Q: What does ML-hybrid DFT (HSE06) give for the GeSeS(01-2) surface in P-1, no. 2 (from the bulk band edges)?
A: The valence band maximum below the vacuum level is 6.6 eV.

Task: estimate the ML-r2SCAN+rVV10 result for melt-quenched amorphous Si0.27B0.24Ti0.25Al0.24O1.76 (remark: a learned potential made the glass).
Answer: formation energy relative to the pure elements -3.0 eV/atom

Task: estimate the ML-DFT (r2SCAN) result for NaRhF5 in C2/c.
Answer: electron effective mass m* 17 m0

Task: estimate the ML-r2SCAN+rVV10 result for LaBi(100) grown on Hf5Te4(110) (remark: this method failed a lab check).
Answer: ideal work of separation 0.8 J m-2